CuBe₃AlO₅ (P6₃mc), v_O (q = 0) center, O-rich | ML-r²SCAN | defect formation energy: 6.18 eV
K₂PbCl₄ (potassium tetrachloroplumbate(II)) (Pnma) | ML-HSE06 | predicted VBM–CBM gap: 5.10 eV
GeS (germanium monosulfide) (Pnma), v_S center, at the chemical potential limit most favorable to the defect | ML-r2SCAN+rVV10 with HSE06 band edges (remark: further charges may be stable) | formation energy for EF in the middle of the band gap: 1.85 eV
BaZn₂(AsO₄)₂ (P2₁/c) | ML-r2SCAN+rVV10 | electron effective mass: 0.45 m₀
NbCrN on α-Ga2O3(0001) | ML-r²SCAN | interface energy: -1.80 J m-2
SrLaP₄ (P4/mmm) | ML-r²SCAN | bulk resistivity at room temperature: 40.1 μΩ-cm
CaPb₂N₂ (R3̄m), (0001) surface | ML-r2SCAN+rVV10 | VBM depth below vacuum: 4.36 eV
Cs₆CdO₄ (P6₃mc), T = 300 K | ML-r²SCAN | κL (isotopically pure): 0.69 W m⁻¹ K⁻¹
amorphous Zn75In20Sn5 oxide | ML-r2SCAN+rVV10 (remark: a learned potential made the glass) | Young modulus: 98 GPa
BaMnZnP (P4/nmm), (1 1 3) surface | ML-r2SCAN+rVV10 | workfunction: 2.86 eV
bilayer of SrCu₃Cl₂(OH)₆ | ML-r2SCAN+rVV10 (remark: this method failed a lab check) | W_sep: 0.732 J m-2
RhIn₃ (Cmcm) | ML-r²SCAN | Drude plasma energy ħΩ_p: 4.45 eV
amorphous Ge34Ga19Te35Se12 | ML-r²SCAN (remark: a learned potential made the glass) | static dielectric constant: 20.8
bilayer of TaI₃ | ML-r2SCAN+rVV10 (remark: this method failed a lab check) | W_sep: 0.232 J m-2
Fe₆O₁₁ (R3̄m) | ML-r2SCAN+U and HSE06 | static relative permittivity: 18.2
orthorhombic Mo₂C (010)/B1 MgO (100) interface | ML-r2SCAN+rVV10 (remark: this method failed a lab check) | ideal work of separation: 1.51 J m-2